Estimates, from a fitted model

For each compound: ML-estimated bulk modulus K [GPa]; ML-estimated Debye temperature [kelvin]; ML-estimated Youngs modulus [gigapascals]; ML-estimated mean atomic volume [Å³]; ML-estimated formation enthalpy per atom [eV/atom]
EuSbO 51 224 69 22.7 -2.17
orthorhombic I2Nb [Pnma, orthorhombic] 21.9 143 31.4 32.7 -0.59
CRu3 309 452 326 11.66 0.07
Cu2GaMn 108 300 114 13.18 -0.12
AlCuDy 86 311 112 19.09 -0.46
Co6MoNb 229 509 313 11.98 -0.10
MnO6Tm2Zn 185 427 195 10.92 -2.96
Ba0.42Ni4Sn2.9Sb9.1 78 255 107 23.1 -0.26
FNNi2 156 451 171 9.91 -0.75
Mo4Nb5 211 358 205 16.73 -0.12
orthorhombic CaF3Na [Pnma, orthorhombic] 57 460 76 13.60 -3.72
CdO6S2Sr 45.5 302 53 14.73 -1.93
CdGe2Ho2 83 291 130 21.9 -0.77
Al9BaMn2 73 417 123 18.32 -0.23
Nb3O11PrTi 149 474 176 12.69 -3.13
Cr2Cs2Se7 16.4 144 22.7 30.2 -0.79